Crystal; Symmetry; System; Functional; Remark; Result
MgAl2SiAs4; No. 63; -; ML-r2SCAN+rVV10; without LO-TO splitting; highest optical phonon frequency at Γ 441 cm-1
AgAu(CN)4; No. 13; (1 1 1) surface, from the bulk band edges; ML-HSE06; -; E_vac − E_VBM 7.9 eV
CuZn2GaS4; I-42m; N on S's site; ML-DD-RSH-CAM; further charges may be stable; (0/1-) defect level above the top of the valence band 1.7 eV
β-AlIn0.25Ga0.75O3/β-Al1.5In0.25Ga0.25O3 on β-Al0.5In0.5GaO3(−201); -; -; an ML model of a dielectric-dependent hybrid + SOC; this method failed a lab check; conduction band step from the first layer to the second layer 0.3 eV
InTe2Pd2RhS3; P-6m2; -; ML-HSE06; -; predicted bandgap 0.0 eV
SrZrGeO5; C2/c; -; ML-r²SCAN; -; hole effective mass 2.5 mₑ
La2O3–TiO2–Y2O3 glass (62.7 mol% La2O3, 30.5 mol% TiO2, 6.8 mol% Y2O3); -; -; ML-r²SCAN; a learned potential made the glass; static dielectric constant 25
CaTiO3; No. 140; (1 0 3) surface, from the bulk band edges; ML-r2SCAN+U; -; E_vac − E_VBM 6.7 eV
La2O3–TeO2–SrO glass (38.9 mol% La2O3, 30.6 mol% TeO2, 30.6 mol% SrO); -; -; ML-r2SCAN+rVV10; a learned potential made the glass; formation energy -3.0 eV/atom
Sc3RuC4 contact on ZnS (110); -; -; ML-r2SCAN with HSE06 band edges; this method failed a lab check; Ec − EF at the interface 0.9 eV
ZnAl6SiP8; No. 156; -; ML-r²SCAN; -; E_f -0.6 eV/atom
Li8Sn5Pd9; No. 59; (0 1 0) surface; ML-RPBE; -; electron work function 3.7 eV
LuVO4; No. 141; O interstitial, in the growth that favours it most; ML-r2SCAN with HSE06 band edges; further charges may be stable; energy of defect formation with the Fermi level at the gap centre 2.7 eV
ZrNiGeAs; No. 129; (1 0 1) surface; an ML model of the study of adsorption in HSE06 (starting from r2SCAN's structures); -; S adsorption energy (HSE06) -2.0 eV
Sr2ZnN2; I4/mmm; Li on Zn's site; ML-DD-RSH-CAM; further charges may be stable; (0/1-) defect level above the top of the valence band 0.8 eV
Sr4Zn4O11; No. 6; -; ML-r2SCAN+U; -; conduction-band effective mass 1.0 mₑ
C13H17ZrO3Se3; No. 2; -; ML-r2SCAN+rVV10; -; conduction-band effective mass 9 mₑ
AgAsF6; No. 166; C substitutional on As, in the growth that favours it most; ML-r2SCAN with HSE06 band edges; further charges may be stable; energy of defect formation with the Fermi level at the gap centre 1.7 eV
Y8Sc18AlN27; No. 156; -; ML-HSE06; -; predicted bandgap 0.9 eV
Ba2MgIn2As4; No. 12; -; ML-r2SCAN+rVV10; -; shear modulus 23 GPa
AlAs (111)A/ZnO (10-10) interface; -; -; ML-r2SCAN+rVV10 with HSE06 band edges; -; valence band step from the substrate to the film 2.0 eV
LuNbO4 (010)/Li2PdO2 (001) interface; -; -; ML-r2SCAN+rVV10 with HSE06 band edges; -; valence band step from the substrate to the film -2.2 eV
BHP2O7·7H2O; No. 2; -; ML-r2SCAN+U+rVV10; -; conduction-band effective mass 0.6 mₑ
CoRh5; P21/m; (10-1) surface; ML-RPBE; -; RPBE adsorption energy of H -0.4 eV